Machine-learning estimates for materials that may not exist (not first-principles results):

ML-r2SCAN+rVV10 shifted to the HSE06 gap run on C16H12N6O2 (space group P21/c) finished: birefringence at long wavelengths = 0.4